Estimated by a model fitted to DFT

[ML-r2SCAN+rVV10] V3B4(001)/NbP(001) interface: W_sep = 4.37 J m-2
[ML-r2SCAN+rVV10] Pnma PtSi(100) on Cmcm HfSi2(001): W_sep = 2.7 J m-2
[ML-r2SCAN+rVV10] BiO2(100)/K2Te(110) interface: W_sep = 0.85 J m-2
[ML-r2SCAN+rVV10] LaSe(100)/Ti2O3(0001) interface: W_sep = 1.58 J m-2
[ML-r2SCAN+rVV10] Ir3Ge7(100)/LiBr(100) interface (remark: this method failed a lab check: work of separation): W_sep = 0.33 J m-2
[ML-r2SCAN+rVV10] Re(0001)/SrMg2N2(10-11) interface (remark: this method failed a lab check: work of separation): W_sep = 1.79 J m-2
[ML-r2SCAN+rVV10] Cr(111)/BaB2O4(11-20) interface (remark: this method failed a lab check: work of separation): W_sep = 1.06 J m-2
[ML-r2SCAN+rVV10] Pm-3m PrCd(100) on Pm-3m KMgF3(100) (remark: this method failed a lab check: work of separation): W_sep = 1.13 J m-2